Neural-network predictions for possibly hypothetical materials (not simulated directly):

Calculations on BaMgF₄(010) deposited on PbZrO₃(001) with ML-r²SCAN+rVV10 (remark: this method failed a lab check) yield a work of separation of 0.9 J/m². Calculations on monoclinic KFeAsF₆ (C2, #5) with ML-r²SCAN+U yield a shear modulus of 10 GPa. With ML-r²SCAN+rVV10, we obtain for 1L WS₂ supported on Sc(0001) a unrelaxed work of separation of 2.0 J/m². With ML-r2SCAN meta-GGA, we obtain for orthorhombic NbGa₆Sn₈ (Cmcm, #63) a bulk modulus of 59 GPa. With an ML model of a dielectric-dependent hybrid + SOC, we obtain for SrHf0.75Sn0.25O3/PbSnO3 on NdScO3(001) (remark: this method failed a lab check) a hole barrier from the first layer into the second of -1.1 eV. With ML-r2SCAN meta-GGA, we obtain for a neutral N vacancy in Li2ScZrN3 (R3m) (N-rich) a formation energy of 4.0 eV. Calculations on orthorhombic Ba₃Tb₂O₄(O₂)₂ (Cmce, #64) with ML-HSE06 hybrid DFT (remark: 4f levels left out) yield an estimated band gap of 4.5 eV. With ML-HSE06 hybrid DFT, we obtain for an yttrium monovacancy in cubic YGaF₆ (Fm-3m, #225) (remark: further charges may be stable) a transition level above valence band (0/-1) of 2.4 eV. Calculations on Sr2ZnZrSe5 (Cmc21) with ML-r2SCAN meta-GGA yield a static dielectric constant of 26. Calculations on monoclinic SrTa₄O₁₁(100) surface (P2/c, #13) with ML-r2SCAN meta-GGA yield an ionization potential of 6.7 eV. Calculations on amorphous Sr36Se29C23Ge12 oxide with ML-r²SCAN+rVV10 (remark: a learned potential made the glass) yield a density of 4.2 g/cm³. Calculations on tetragonal Ca₅Ni₂Bi (I4/mcm, #140) with ML-r2SCAN meta-GGA yield a mean linear thermal expansion at 300 K of 18 ppm/K. With ML-r2SCAN meta-GGA, we obtain for orthorhombic Y₃AlS₆ (Pnnm, #58) a mean lattice thermal conductivity with one isotope of each element at 300 K by the Boltzmann equation in r2SCAN of 2.0 W/(m K). Calculations on a scandium interstitial in monoclinic BiSnI₅ (C2/m, #12) with an ML model of the study of a defect (r²SCAN+rVV10, against HSE06's band edges) (remark: further charges may be stable) yield a defect's formation energy in mid-gap, under the growth that favours it of 1.4 eV. With ML-r2SCAN meta-GGA, we obtain for cubic barium oxide (Pm-3m, #221) a static dielectric constant of 64. With ML-r2SCAN meta-GGA, we obtain for the (010) surface of Sr2GdTaO6 (Cc) (from the bulk band edges) an ionization potential of 5.9 eV. With ML-r2SCAN meta-GGA, we obtain for rhombohedral Mg₂Zn₃GaPd₃ (R-3c, #167) a plasma frequency of 5.8 eV. With ML-HSE06 on a learned potential's paths, we obtain for sulfur hopping between interstitial positions in orthorhombic Ge₆S₇ (Cmcm, #63) (ion charge: 2, path: the easiest) a migration barrier of 0.6 eV. With an ML model of a dielectric-dependent hybrid + SOC, we obtain for La0.5Bi0.5Ga0.5Sc0.5O3/K0.5Ag0.5NbO3 on K0.5Ag0.5SbO3(001) (remark: this method failed a lab check) an electron barrier from the first layer into the second of -1.8 eV. Calculations on Fd-3m LiZn(110) on F-43m ZnS(110) with ML-r²SCAN+rVV10 with HSE06 band edges (remark: this method failed a lab check) yield an electron barrier of 1.2 eV. Calculations on Zr₂₆Hf₅.₃Te₂O₆₆.₇ glass with ML-r²SCAN+rVV10 (remark: a learned potential made the glass) yield a Young's modulus of 133 GPa. Calculations on monoclinic Cs₂MgSn (P2₁/m, #11) (temperature: 300) with ML-r2SCAN meta-GGA yield a mean lattice thermal conductivity with one isotope of each element at 300 K by the Boltzmann equation in r2SCAN of 0.5 W/(m K). Calculations on the oxygen self-interstitial in monoclinic Na₅SbO₅ (C2/m, #12) with ML-r²SCAN with HSE06 band edges (remark: further charges may be stable) yield a transition level above valence band (0/-1) of 2.3 eV. Calculations on orthorhombic Ca₂Sc₂O₅ (Ima2, #46) with ML-r2SCAN meta-GGA (remark: without LO-TO splitting) yield a highest zone-center phonon of 721 cm-1.